| Crystal | Symmetry | Method | Remark | Result |
|---|---|---|---|---|
| (110) monoclinic La2Ni2Zn surface | No. 15 | ML-RPBE | - | RPBE adsorption energy of N -1.2 eV |
| Fm-3m RbBr(100) on P4/nmm ThOTe(001) | - | ML-r2SCAN+rVV10 | this method failed a lab check | work of separation 0.2 J m-2 |
| monoclinic BaMg15ScCu10Pt3 | No. 6 | ML-r²SCAN | - | predicted band gap 0.0 eV |
| triclinic Li6Zn3CrSi2O12 | No. 1 | ML-r2SCAN+U | - | bulk elastic modulus 93 GPa |